ML-PBE0 gives lanthanum-site europium (Eu_La) in La2 O3 (space group #164) (remark: further charges may be stable) an ε(0/−) − Ev of 3.54 eV. ML-r²SCAN with HSE06's shift gives amorphous In31B29Ta20Si20 oxide (remark: a learned potential made the glass; this method failed a lab check) an estimated Tauc gap of 4.65 eV. ML-r²SCAN with HSE06 band edges predicts that P vacancy in CaAgP (space group P63/mmc) (in the growth that favours it most) (remark: further charges may be stable) has a ΔHf (EF = E_VBM + Eg/2) of 1.91 eV. ML-r²SCAN with HSE06 band edges predicts that yttrium on the gallium site (Y_Ga) in Ga1 Mo1 O6 Y1 (space group #7) (remark: further charges may be stable) has an ε(0/−) − Ev of 3.52 eV. ML-RPBE gives the (111) Fe5 Ge2 surface (space group #12) a RPBE adsorption energy of N of -0.17 eV. ML-r²SCAN+U gives Gd2 Ni2 O5 (space group #123) an electron band mass of 0.75 m_e. ML-DFT-r2SCAN gives the (111) Ag1 Pt5 Si1 surface (space group #123) a γ_surf of 1.62 J m⁻². ML-r²SCAN+rVV10 with HSE06 band edges gives lanthanum fluorosulfide (001) (P4/nmm) on zinc oxide (10-10) (P6_3mc) a barrier height for holes going from LaSF to ZnO of 0.40 eV. ML-r²SCAN+D4 gives Al1 B1 N2 (space group #122) an elastic shear modulus of 204 GPa. ML-r²SCAN+rVV10 with HSE06 band edges predicts that Cu3Au(111) in contact with fluorite-structured barium fluoride (111) has a Schottky barrier height for electrons of 3.69 eV. ML-r²SCAN+rVV10 with HSE06 band edges predicts that LaOS(110) (Cmce) on zinc silicon nitride (100) (Pna2_1) has a barrier height for holes going from LaOS to ZnSiN2 of 2.02 eV. ML-r²SCAN+rVV10 predicts that magnesium oxide (100) (Fm-3m) on top of scandium(III) selenide (001) (Fddd) (remark: this method failed a lab check) has a work of separation (WoS) of 0.58 J m⁻². ML-DFT-r2SCAN predicts that Cl2 Cs1 H4 N1 (space group #141) has an effective hole mass of 4.3 m_e. ML-r²SCAN+rVV10 predicts that the Ta3IrSe8 bilayer (remark: this method failed a lab check) has a reversible work of separation per unit interface area of 0.342 J m⁻². ML-r²SCAN+rVV10, quasi-harmonic to first order gives Mg1 Mn1 Te2 (space group #160) a mean linear thermal expansion coefficient at 300 K from r2SCAN of 4.3 ppm/K. ML-DFT-r2SCAN predicts that BaPd3Zn2 (space group Pm) has a formation energy of -0.58 eV/atom. ML-r²SCAN+rVV10 with HSE06 band edges gives tin telluride (100) (Fm-3m) on CaZnF4(101) (I4_1/a) a barrier height for holes going from SnTe to CaZnF4 of 5.65 eV. ML-DFT-r2SCAN gives the (101) Mg1 P2 Sn1 surface (space group #122) a γ_surf of 0.88 J m⁻². ML-DFT-r2SCAN gives Ge-Sn glass (22 at.% Sn, balance Ge) (remark: a learned potential made the glass) an ε(0) of 26.6. ML-DFT-r2SCAN predicts that TiAgZn6 (space group P4/mmm) has a Drude plasma frequency of 4.50 eV. ML-r²SCANh gives Zn2SnSiP4 (space group I-4) a static relative permittivity of 11.4. ML-r²SCAN with hybrid band edges predicts that AlGaAs2 with a Zr0.9La0.1O1.19N0.51 overlayer (remark: a learned potential made the glass; this method failed a lab check) has a conduction band offset (Zr0.9La0.1O1.19N0.51 minus AlGaAs2) of 0.37 eV. ML-DFT-r2SCAN gives the (110) O2 Re1 surface (space group #136) a γ_surf of 1.62 J m⁻². ML-DFT-r2SCAN gives largely disordered TaY on amorphous HfO2 with 7 O/nm² between them (remark: a learned potential made the glass; this method failed a lab check) a gate electrode EWF of 3.34 eV.